Surrogate-model predictions

At the ML-predicted r2SCAN+rVV10 level, the Pd(111) (Fm-3m)/CuS(0001) (P63/mmc) interface shows a work of separation of 1.99 J/m².
According to ML-predicted r2SCAN+rVV10, the SrHg(111) (Pm-3m)/Pd2Ge(11-21) (P-62m) interface has a work of separation of 1.91 J/m².
According to ML-predicted r2SCAN+rVV10, the RhTe(10-10) (P63/mmc)/BaZrO3(100) (Pm-3m) interface (remark: this method failed a lab check: work of separation) has a work of separation of 0.44 J/m².
At the ML-predicted r2SCAN+rVV10 level, the YZn(100) (Pm-3m)/Cr5B3(001) (I4/mcm) interface shows a work of separation of 3.93 J/m².